crystal & space group & theory & bulk modulus [GPa] \\
\hline
SnWMn2 & Fm-3m, cubic & ML-r2SCAN meta-GGA & 130 \\
VTa4SiAs2 & I4/mcm, tetragonal & ML-r2SCAN meta-GGA & 212 \\
NbSc2Si2 & P4/mbm, tetragonal & ML-r2SCAN meta-GGA & 121 \\
GdCo2B6 & Immm & ML-r2SCAN meta-GGA & 235 \\